According to ML-DFT (r2SCAN), the Co_Sb + Sb_Co antisite pair in skutterudite CoSb3 (charge: 0) has an energy to exchange two nearby atoms of 5.20 eV. At the ML-r²SCAN+rVV10 level, In/Nd site exchange in Nd3InP (Pm-3m, #221) (charge: 0) shows an energy to exchange two nearby atoms of 3.55 eV. At the ML-DFT (r2SCAN) level, Sn and In on each other's sites in NbInSn (P21/c) (charge: 0) shows an energy to exchange two nearby atoms of 0.26 eV. At the ML-DFT (r2SCAN) level, the P_Ca + Ca_P antisite pair in Ca2ZnP (Amm2) (charge: 0) shows an energy to exchange two nearby atoms of 4.47 eV. At the ML-DFT (r2SCAN) level, the Sc_Ga + Ga_Sc antisite pair in ordered Ga0.875Sc0.125N (Cm) (charge: 0) shows an energy to exchange two nearby atoms of 0.36 eV. According to ML-DFT (r2SCAN), the Hf_Sc + Sc_Hf antisite pair in Hf7Sc8CoAs7C9 (P63mc) (charge: 0) has an energy to exchange two nearby atoms of -0.17 eV. According to ML-DFT (r2SCAN), the Cs_Ni + Ni_Cs antisite pair in CsNiO2 (Cmce) (charge: 0) has an energy to exchange two nearby atoms of 4.14 eV. According to ML-DFT (r2SCAN), the Co_Sr + Sr_Co antisite pair in SrCo2O4 (I41/a) (charge: 0) has an energy to exchange two nearby atoms of 4.23 eV. At the ML-DFT (r2SCAN) level, Ti and In on each other's sites in Hf2Ti3InReB6 (P-6m2) (charge: 0) shows an energy to exchange two nearby atoms of 2.81 eV. At the ML-DFT (r2SCAN) level, the S_Mo + Mo_S antisite pair in Mo15S19 (P63/m) (charge: 0) shows an energy to exchange two nearby atoms of 3.81 eV. According to ML-DFT (r2SCAN), the Al_Co + Co_Al antisite pair in CoPt2Al4 (R-3m) (charge: 0) has an energy to exchange two nearby atoms of 1.65 eV. At the ML-DFT (r2SCAN) level, the Mo_C + C_Mo antisite pair in Mg2Mo2C (P-3m1) (charge: 0) shows an energy to exchange two nearby atoms of 5.05 eV.